Na2Pb(SeO4)2 in P-1
functional: ML-r2SCAN
electronic permittivity: 3.05

NiCu2GeP4 in Cm
functional: ML-r2SCAN
plasma frequency: 3.46 eV